Estimates from a network trained on simulations:

With ML-r2SCAN+rVV10, we obtain for monolayer SnS₂ contacted by NiTe₂ an unrelaxed interfacial cleavage energy of 0.28 J/m².

Calculations on monolayer GaTe contacted by Mg(0001) with ML-r2SCAN+rVV10 yield an unrelaxed interfacial cleavage energy of 0.23 J/m².

With ML-r2SCAN+rVV10, we obtain for monolayer WSi₂N₄ contacted by NbSe₂ an unrelaxed interfacial cleavage energy of 0.31 J/m².

With ML-r2SCAN+rVV10, we obtain for monolayer PdSe₂ contacted by Al(100) an unrelaxed interfacial cleavage energy of 3.68 J/m².

With ML-r2SCAN+rVV10, we obtain for monolayer ZrSe₂ contacted by Au(111) an unrelaxed interfacial cleavage energy of 0.65 J/m².

With ML-r2SCAN+rVV10, we obtain for monolayer WSi₂N₄ contacted by Sn(100) an unrelaxed interfacial cleavage energy of 0.33 J/m².

Calculations on monolayer BiOI on 1T-TaS2 with ML-r2SCAN+rVV10 yield an unrelaxed interfacial cleavage energy of 0.25 J/m².

Calculations on monolayer TiS3 on Sn(100) with ML-r2SCAN+rVV10 yield an unrelaxed interfacial cleavage energy of 0.43 J/m².

With ML-r2SCAN+rVV10, we obtain for monolayer GaS on Os(10-10) an unrelaxed interfacial cleavage energy of 1.32 J/m².

Calculations on monolayer GaTe contacted by NbC(100) with ML-r2SCAN+rVV10 yield an unrelaxed interfacial cleavage energy of 0.52 J/m².

With ML-r2SCAN+rVV10, we obtain for monolayer PtS2 on Sn(101) an unrelaxed interfacial cleavage energy of 0.48 J/m².

Calculations on monolayer WS2 on Ir(100) with ML-r2SCAN+rVV10 yield an unrelaxed interfacial cleavage energy of 1.66 J/m².